These calculated values have been blurred a little, so none is exact

approximate HSE06 run on aluminum nitride (AlN), interstitial hydrogen paired with a nitrogen self-interstitial (H_{i}–N_{i}) finished: (2+/+) thermodynamic transition level above the valence band edge = 0.65 eV
approximate HSE06 run on hafnium silicate (HfSiO4) (No. 141), oxygen vacancy (V_{O}) finished: (0/2-) thermodynamic transition level above the valence band edge = 6.43 eV
approximate HSE06 run on bixbyite indium oxide (No. 206), carbon-on-oxygen substitution paired with a tungsten-on-indium substitution (C_{O}–W_{In}) (remark: C_O–W_In(+7) has rearranged away from the named sites; the host may rearrange around C_O–W_In(+7); C_O–W_In(+7) may not be converged; C_O–W_In(+6) has rearranged away from the named sites; the host may rearrange around C_O–W_In(+6); C_O–W_In(+6) may not be converged; a level of C_O–W_In may be missing) finished: (7+/6+) thermodynamic transition level above the valence band edge = 1.19 eV
approximate HSE06 run on monoclinic ZrO2 (P21/c), Ba on Zr's site (remark: the host may rearrange around Ba_Zr(0)) finished: (0/2-) thermodynamic transition level above the valence band edge = 1.46 eV
approximate HSE06 run on 4H-SiC (P63mc), S on C's site next to a vacancy of Si (remark: S_C–v_Si can rearrange into a lower defect) finished: (+/0) thermodynamic transition level above the valence band edge = 1.59 eV
approximate HSE06 run on zinc selenide (ZnSe), selenium vacancy (V_{Se}) (remark: at or just beyond a band edge in HSE06) finished: (0/2-) thermodynamic transition level above the valence band edge = 2.27 eV
approximate HSE06 run on molybdenite (molybdenum disulfide) (No. 194), rhenium-on-molybdenum substitution paired with interstitial hydrogen (Re_{Mo}–H_{i}) finished: (2+/0) thermodynamic transition level above the valence band edge = 0.3 eV
approximate HSE06 run on rutile SnO2 (P42/mnm), F on O's site next to N on O's site (remark: F_O–N_O(+6) can rearrange into a lower defect; F_O–N_O(+6) may not be converged; F_O–N_O(+5) may not be converged; the host may rearrange around F_O–N_O(+5); the host may rearrange around F_O–N_O(+6)) finished: (6+/5+) thermodynamic transition level above the valence band edge = 0 eV
approximate HSE06 run on ZrSiO4 (I41/amd), N on O's site next to a vacancy of O (remark: N_O–v_O(+1) has rearranged away from the named sites) finished: (2+/+) thermodynamic transition level above the valence band edge = 1.37 eV
approximate HSE06 run on cubic scandium oxide (No. 206), nitrogen-on-oxygen substitution paired with a nitrogen-on-oxygen substitution (N_{O}–N_{O}) (remark: the host may rearrange around N_O–N_O(+4)) finished: (4+/3+) thermodynamic transition level above the valence band edge = 0.74 eV
approximate HSE06 run on m-hafnium oxide, strontium-on-hafnium substitution paired with interstitial fluorine (Sr_{Hf}–F_{i}) (remark: Sr_Hf–F_i(-1) can rearrange into a lower defect; the host may rearrange around Sr_Hf–F_i(-1); Sr_Hf–F_i can rearrange into a lower defect) finished: (-/3-) thermodynamic transition level above the valence band edge = 2.24 eV
approximate HSE06 run on zinc-blende InP (F-43m), O on P's site next to a vacancy of P (remark: the host may rearrange around O_P–v_P(+2); the host may rearrange around O_P–v_P(0)) finished: (2+/0) thermodynamic transition level above the valence band edge = 1.01 eV
approximate HSE06 run on silicon (Si), substitutional zinc paired with a vacancy (Zn_{Si}–V_{Si}) finished: (-/2-) thermodynamic transition level above the valence band edge = 1.15 eV
approximate HSE06 run on sapphire (alumina), aluminum vacancy paired with the oxygen vacancy (V_{Al}–V_{O}) finished: (+/0) thermodynamic transition level above the valence band edge = 1.58 eV
approximate HSE06 run on gallium nitride (GaN), carbon-on-nitrogen substitution paired with a carbon-on-nitrogen substitution (C_{N}–C_{N}) finished: (2+/-) thermodynamic transition level above the valence band edge = 0.8 eV
approximate HSE06 run on 2H-WS2 (P63/mmc), C on S's site next to Mo on W's site finished: (0/-) thermodynamic transition level above the valence band edge = 0.29 eV